Machine-learning estimates (not first-principles results)

In2O3–ZnO–Al2O3–Ga2O3 glass (47.5 mol% In2O3, 33.3 mol% ZnO, 11.7 mol% Al2O3, 7.5 mol% Ga2O3) | ML-r2SCAN+rVV10 (remark: a learned potential made the glass) | mass density ρm 6.06 g/cm^3
Mn2Rh5CuH2 (P-6m2, No. 187) | ML-DFT (r2SCAN) | formation energy per atom -0.17 eV per atom
Ge/In0.25Al0.6875Ga0.0625As, pseudomorphic on InP(001) | ML-HSE06 with spin–orbit coupling (remark: this method failed a lab check) | VBO (first layer relative to the second layer) 0.98 eV
Bi4Sb2O11 (P-1), (001) surface, from the bulk band edges | ML-hybrid DFT (HSE06) | IP 6.79 eV
Na0.5K0.5SbO3/LaLu0.75Sc0.25O3, pseudomorphic on BaTiO3(001) | an ML model of a dielectric-dependent hybrid with spin–orbit coupling (remark: this method failed a lab check) | VBO (first layer relative to the second layer) -1.00 eV
KNbO3/Sr0.5Pb0.5Sn0.5Ti0.5O3 on PbSnO3(001) | an ML model of a dielectric-dependent hybrid with spin–orbit coupling (remark: this method failed a lab check) | VBO (first layer relative to the second layer) -0.44 eV
BaCu2Zn10 (Fmmm, No. 69) | ML-DFT (r2SCAN) | estimated band gap Eg 0.00 eV
Ta2ReMo3C5 (P1, No. 1) | ML-DFT (r2SCAN) | average linear thermal expansion coefficient at 300 K 4.9 ppm/°C
GeS (Pnma) | ML-r2SCAN+rVV10 | average LTC at 300 K excluding isotope scattering, from r2SCAN Boltzmann transport calculations 6.2 W/mK
β-In0.5Al0.5GaO3/β-Ga0.5Al1.5O3, pseudomorphic on β-In0.25Ga1.75O3(−201) | an ML model of a dielectric-dependent hybrid with spin–orbit coupling (remark: this method failed a lab check) | CBO (second layer relative to the first layer) 0.95 eV
BaMgVF6 (Pbcn, No. 60) | ML-r2SCAN+U | electron effective mass 0.54 m_0
amorphous Ge26Se55Pb19 | ML-r2SCAN+rVV10 (remark: a learned potential made the glass) | mass density ρm 5.33 g/cm^3
CdInAsTe (Pmn21, No. 31) | ML-DFT (r2SCAN) (remark: without LO-TO splitting) | highest-frequency Γ mode without LO–TO splitting 209 cm^-1
In0.1875Al0.125Ga0.6875As/Al0.5Ga0.5As0.1875P0.8125, pseudomorphic on GaAs(001) | ML-HSE06 with spin–orbit coupling (remark: this method failed a lab check) | VBO (first layer relative to the second layer) 0.54 eV
HfO2–Y2O3 glass (92.5 mol% HfO2, 7.5 mol% Y2O3) | ML-DFT (r2SCAN) (remark: a learned potential made the glass) | dielectric constant κ (static) 19.2
La2Rh3Si5 (Ibam), neutral Si vacancy, Si-rich | ML-DFT (r2SCAN) | energy of formation 1.90 eV
BaMg2As2 (P-3m1, No. 164), Ho atom occupying a Mg lattice site, in the growth limit that most favours this defect | ML-r2SCAN+rVV10 with HSE06 band edges (remark: further charges may be stable) | formation energy with the Fermi level at midgap 0.38 eV
ordered Cs0.5Na0.5IrO4 (R-3m, No. 166) | ML-DFT (r2SCAN) | electron effective mass 9.3 m_0
Pt2SnO6 (Cm, No. 8), at 300 kelvin | ML-r2SCAN+rVV10 | κL (isotopically pure) 54 W/mK
BeThN2 (Pna21, No. 33) | ML-DFT (r2SCAN) | average LTC at 300 K excluding isotope scattering, from r2SCAN Boltzmann transport calculations 4.3 W/mK
Ag8GeTe6 (P1, No. 1) | ML-DFT (r2SCAN) | electron effective mass 0.181 m_0
CsYSiO4 (P21/c, No. 14) | ML-DFT (r2SCAN) | ε_inf 3.04
Nb2S6I in bilayer form | ML-r2SCAN+rVV10 (remark: this method failed a lab check) | interfacial work of separation 0.274 J m⁻²
Ca10TeH20S3O12 (P-62m, No. 189) | ML-r2SCAN+rVV10 | effective mass of holes 3.4 m_0